Sr2HgO2At2 (C2/m)
functional: ML-r2SCAN + SOC
valence-band spin-splitting coefficient α: 0.0000 eV Å

BiAlMoO6 (P-31c)
functional: ML-r2SCAN + SOC
valence-band spin-splitting coefficient α: 0.0000 eV Å

AgMg2F11 (Ibam)
functional: ML-r2SCAN + SOC
valence-band spin-splitting coefficient α: 0.0000 eV Å

Pt3TeO8 (P63mc)
functional: ML-r2SCAN + SOC
valence-band spin-splitting coefficient α: 0.2470 eV Å

Ga2Se5 (C2/m)
functional: ML-r2SCAN + SOC
valence-band spin-splitting coefficient α: 0.0000 eV Å

C10F24Br3CdN (P-1)
functional: ML-r2SCAN + SOC
valence-band spin-splitting coefficient α: 0.0000 eV Å

gallium phosphite (P63/m)
functional: ML-r2SCAN + SOC
valence-band spin-splitting coefficient α: 0.0000 eV Å

Fr2N2Se (R-3m)
functional: ML-r2SCAN + SOC
valence-band spin-splitting coefficient α: 0.0000 eV Å